zirconium antimonide Zr5Sb (Cmmm), (111) face
functional: ML-DFT-r2SCAN
γ_surf: 1.6 J/m2

Mn4Te5 (I4/m), (121) surface
functional: ML-optB86b-vdW
electron work function: 5.0 eV

PtSn2 on SiGe(110)
functional: ML-r²SCAN with HSE06 band edges
remark: this method failed a lab check
n-type Schottky barrier: 0.8 eV

Sr0.5Ca0.5SnO3/PbHfO3 on Ba0.5Sr0.5Hf0.25Sn0.75O3(001)
functional: an ML model of a dielectric-dependent hybrid + SOC
remark: this method failed a lab check
valence band step from PbHfO3 to Sr0.5Ca0.5SnO3: -1.4 eV